The numbers that follow are not calculations or measurements: all are machine-learned estimates of what the specified method would give. Some random noise has been added.

The short answer is that the ML-HSE06 hybrid DFT total complex binding energy (summed formation energies of the neutral constituents minus that of the neutral cluster) for a vacancy with one Be and one B on neighbouring lattice sites in diamond-cubic Ge (Fd-3m) is 0.6 eV.
In this work, the association energy (neutral pair from neutral constituents, isolated defects minus complex) for Li on Si's site next to vanadium on Si's site in diamond cubic Si (Fd-3m) at the ML-HSE06 hybrid DFT level is 3.1 eV.
We consider a F_Ge-Se_Ge pair in diamond-cubic Ge (No. 227), for which the ML-HSE06 hybrid DFT binding energy (positive if they attract) (between neutral defects) is about 1.56 eV.
The ML-HSE06 hybrid DFT data give the binding energy (positive if they attract) (between neutral defects) for Sr on Ge's site next to vanadium on Ge's site in diamond-cubic Ge (Fd-3m) as 2.5 eV.
Estimated Eb (neutral pair from neutral constituents, energy released on pairing) for Na_Ge-Nb_i in α-germanium (ML-HSE06 hybrid DFT): about 2.9 eV.
In the case of an extra aluminum atom between lattice sites trapped by a dopant-vacancy complex of composition SiV in diamond-cubic Ge, the trapping energy (energy released when the neutral cluster binds one more neutral interstitial) from ML-HSE06 hybrid DFT is about 5.87 eV.
ML-HSE06 hybrid DFT puts the interstitial binding energy (relative to the existing neutral cluster and a distant neutral interstitial, positive if bound) for the defect in diamond-cubic Ge made by adding interstitial ruthenium to the dopant-decorated vacancy TeV at 3.26 eV.
